Machine-learning estimates, not calculations

At the surrogate r2SCAN+rVV10 level, an antifluorite Ir$_2$P (111)/rock-salt NaH (100) stack (remark: this method failed a lab check: work of separation) shows a W$_{sep}$ of 1.75 J/m2.
According to surrogate r2SCAN+rVV10, a hexagonal LiPd (10$\bar{1}$1)/orthorhombic Ag$_2$GeO$_3$ (001) stack (remark: this method failed a lab check: work of separation) has a W$_{sep}$ of 2.64 J/m2.
At the surrogate r2SCAN+rVV10 level, an orthorhombic PdF$_4$ (010)/rock-salt NiO (100) stack shows a W$_{sep}$ of 1.89 J/m2.
According to surrogate r2SCAN+rVV10, Pa-3 CuS2(110) on Pna21 BiInO3(010) (remark: this method failed a lab check: work of separation) has a W$_{sep}$ of 1.13 J/m2.
According to surrogate r2SCAN+rVV10, an orthorhombic Co$_2$Si (100)/fcc Cu (110) stack has a W$_{sep}$ of 4.23 J/m2.
At the surrogate r2SCAN+rVV10 level, Fm-3m Pt(100) on P63/mmc Co(0001) shows a W$_{sep}$ of 4.73 J/m2.
At the surrogate r2SCAN+rVV10 level, an orthorhombic YCuS$_2$ (100)/perovskite KMgH$_3$ (100) stack shows a W$_{sep}$ of 0.29 J/m2.
At the surrogate r2SCAN+rVV10 level, Cmmm BiTi8O7(010) on Cmc21 MoP2(010) shows a W$_{sep}$ of 1.66 J/m2.
According to surrogate r2SCAN+rVV10, a hexagonal Tm (0001)/orthorhombic RuGa$_2$ (001) stack (remark: this method failed a lab check: work of separation) has a W$_{sep}$ of 3.51 J/m2.
At the surrogate r2SCAN+rVV10 level, a hexagonal MoS$_2$ (0001)/orthorhombic CoAsS (010) stack shows a W$_{sep}$ of 0.32 J/m2.
According to surrogate r2SCAN+rVV10, a rhombohedral LaCuO$_3$ (11$\bar{2}$0)/cubic Ir (110) stack has a W$_{sep}$ of 3.09 J/m2.
At the surrogate r2SCAN+rVV10 level, R-3m Bi3Se4(0001) on Pna21 CdP2(100) (remark: this method failed a lab check: work of separation) shows a W$_{sep}$ of 0.41 J/m2.